Rough figures, taken from calculations and perturbed at random

1. monoclinic HfO2 [P21/c], F on O's site next to Lu on Hf's site: approximate hybrid DFT (HSE06) transition level above valence band (0/-1) 5.85 eV